{"formula": "ZnGa₂SnP₄", "sg": "Pc", "xc": "ML-r²SCAN+rVV10", "isotope-pure κph at T = 300 K, averaged over directions (BTE, r2SCAN) [W/(m·K)]": 51}
{"formula": "CsNi(TiN)3", "sg": "R3m", "case": "(11-20) surface", "xc": "ML-r²SCAN+rVV10", "surface energy σ [J m⁻²]": 1.16}
{"formula": "ZnGa₂SiAs₄", "sg": "I-42m", "case": "point defect Ge_{As}", "xc": "ML-r²SCAN with HSE06 band edges", "remark": "further charges may be stable", "(0/1-) acceptor level above the valence band [eV]": 0.18}
{"formula": "Cs2NaErCl6", "sg": "Fm-3m", "case": "Zn on Er's site", "xc": "ML-r²SCAN+rVV10 with HSE06 band edges", "remark": "further charges may be stable; 4f levels left out", "(0/1-) acceptor level above the valence band [eV]": 1.95}
{"formula": "KAg3HfTe4", "sg": "P-43m", "xc": "ML-r²SCAN+rVV10", "E_form [eV per atom]": -0.55}
{"formula": "Ge₄Mo₃N₉", "sg": "R3m", "xc": "ML-DFT-PBEsol", "B0 [GPa]": 119}
{"formula": "TlIn₄Al₆IrO₁₈", "sg": "P-31m", "xc": "ML-DFT (r2SCAN)", "estimated bandgap energy [eV]": 0.70}
{"formula": "film of calcium fluoride (110) on titanium trisulfide (10-1), coincidence cell 2", "xc": "ML-r²SCAN+rVV10 with HSE06 band edges", "band offset VBM(CaF₂) − VBM(TiS₃) [eV]": -3.78}
{"formula": "YPd6In", "sg": "P4/mmm", "xc": "ML-DFT (r2SCAN)", "E_form [eV per atom]": -0.67}
{"formula": "ZnO/Mg0.0625Zn0.9375O on GaN(0001)", "xc": "ML-HSE06 + SOC", "remark": "this method failed a lab check", "band offset VBM(ZnO) − VBM(Mg₀.₀₆₂₅Zn₀.₉₃₇₅O) [eV]": 0.04}
{"formula": "C13H12ClRhO", "sg": "P21", "xc": "ML-r²SCAN+rVV10", "CBM effective mass [m_e]": 7.5}
{"formula": "Rh2In", "sg": "Pnma", "case": "Rh migration by the interstitial mechanism, path: the easiest", "xc": "ML-r²SCAN on a learned potential's paths", "migration barrier [eV]": 0.58}
{"formula": "Ti₃N₂S₂", "sg": "R-3m", "case": "(0001) face", "xc": "ML-DFT (r2SCAN)", "WF [eV]": 5.81}
{"formula": "ThBe₇MoN₈", "sg": "C2/c", "xc": "ML-DFT (r2SCAN)", "E_form [eV per atom]": -1.13}
{"formula": "beryllium sulfide (110) with a copper dialuminide (101) overlayer", "xc": "ML-r²SCAN+rVV10 with HSE06 band edges", "remark": "this method failed a lab check", "n-type SBH [eV]": 1.47}
{"formula": "Rh₅AgSn₆", "sg": "Pmmm", "case": "(010) face", "xc": "ML-r²SCAN+rVV10", "surface energy σ [J m⁻²]": 1.28}
{"formula": "film of MgMoN₂ (10-10) on hexagonal gallium nitride (11-20)", "xc": "ML-r²SCAN+rVV10 with HSE06 band edges", "band offset VBM(MgMoN₂) − VBM(GaN) [eV]": 2.70}
{"formula": "Hg₂Te", "sg": "Imm2", "case": "(110) face", "xc": "ML-DFT (r2SCAN)", "WF [eV]": 4.63}
{"formula": "bismuth oxyfluoride (001) with a BaMoO₃ (110) overlayer", "xc": "ML-r²SCAN+rVV10 with HSE06 band edges", "remark": "this method failed a lab check", "n-type SBH [eV]": 0.22}
{"formula": "CaMg3Sc3RhO10", "sg": "P63/m", "xc": "ML-DFT (r2SCAN)", "hole effective mass mp* [m_e]": 5.6}
{"formula": "BiInTeS₂", "sg": "P2₁/m", "xc": "ML-r²SCAN+rVV10", "B0 [GPa]": 30.9}
{"formula": "amorphous Zr48Al39Y13 oxynitride with 12% N", "xc": "ML-DFT (r2SCAN)", "remark": "a learned potential made the glass", "static dielectric constant ε0": 18.2}
{"formula": "bilayer PtSe3", "xc": "ML-r²SCAN+rVV10", "remark": "this method failed a lab check", "W_sep [J m⁻²]": 0.353}
{"formula": "K₂₅Sn₅Sb₆P₉", "sg": "P1", "case": "temperature: 300", "xc": "ML-DFT (r2SCAN)", "isotope-pure κph at T = 300 K, averaged over directions (BTE, r2SCAN) [W/(m·K)]": 0.36}